Cu3InO3 (space group I4_132); ML-r²SCAN; ion-clamped dielectric constant 7.3
Mg2VIn3O9 (space group P2/c); ML-HSE; ion-clamped dielectric constant 4.5
GaCoGePtO6 (space group I41/acd); ML-HSE; ion-clamped dielectric constant 4.6
As2Se5 (space group Cc); ML-HSE; ion-clamped dielectric constant 6.3
ZrSi5O12 (space group P4/mmm); ML-r²SCAN; ion-clamped dielectric constant 3.0
CuAlSiTe4 (space group Pc); ML-r2SCAN and r2SCAN+rVV10; ion-clamped dielectric constant 9
CrVO4 (space group P2_1); ML-r2SCAN+U and HSE06; ion-clamped dielectric constant 7.0
Y2AgAuS4 (space group P-6m2); ML-r²SCAN; high-frequency dielectric constant ε_∞ (r2SCAN) 5.3
NaBiSe2 (space group P2_1); ML-HSE; ion-clamped dielectric constant 9
PdW3(PO4)6 (space group P1); ML-HSE; ion-clamped dielectric constant 3.4
AgCdInS3 (space group Cm); ML-r²SCAN; high-frequency dielectric constant ε_∞ (r2SCAN) 6.4
MgCoP4O12 (space group P-4n2); ML-r2SCAN+U and HSE06; ion-clamped dielectric constant 2.5
CuAu2F8 (space group I422); ML-HSE; ion-clamped dielectric constant 2.7
C14H10N4 (space group P-1); ML-HSE; ion-clamped dielectric constant 3.1
BaYLiSe3 (space group Cmcm); ML-r²SCAN; high-frequency dielectric constant ε_∞ (r2SCAN) 5.6
Zn2TeSe (space group P-4m2); ML-HSE; ion-clamped dielectric constant 6.8
Mg5SnS6 (space group C2/m); ML-r2SCAN and r2SCAN+rVV10; ion-clamped dielectric constant 6.2
Sr2FeUO6 (space group P21/c); ML-r2SCAN+U and HSE06; ion-clamped dielectric constant 4.3
Li5AgSe3 (space group C2/c); ML-r2SCAN+U and HSE06; ion-clamped dielectric constant 4.7
BaPr2CaO5 (space group C222_1); ML-HSE; ion-clamped dielectric constant 3.9
Cs3TaGeS2Cl7 (space group Immm); ML-r2SCAN and r2SCAN+rVV10; ion-clamped dielectric constant 3.5
Na3Sn2BrF6 (space group R-3c); ML-r²SCAN; ion-clamped dielectric constant 2.9
BiHgO2Cl (space group P21/m); ML-HSE; ion-clamped dielectric constant 4.8
Na3LiCu2O10 (space group Cmcm); ML-r2SCAN+U and HSE06; ion-clamped dielectric constant 3.5
CdZn2S3 (space group Cmc2_1); ML-r2SCANh; ion-clamped dielectric constant 5.2
TiO(SO4) (space group C2/c); ML-HSE; ion-clamped dielectric constant 3.6
Rb2LiUCl6 (space group C2/m); ML-HSE; ion-clamped dielectric constant 2.7
In3AsTe3 (space group Pmm2); ML-HSE; ion-clamped dielectric constant 9
SrVO(BO3) (space group Pnma); ML-r2SCAN+U and HSE06; ion-clamped dielectric constant 3.5
Ni2Al6O11 (space group P1); ML-r2SCAN+U and PBEsol+U; ion-clamped dielectric constant 3.5
SrHgSiS4 (space group Pnn2); ML-HSE; ion-clamped dielectric constant 5.1
InHfPSe6 (space group C2/m); ML-HSE; ion-clamped dielectric constant 7.6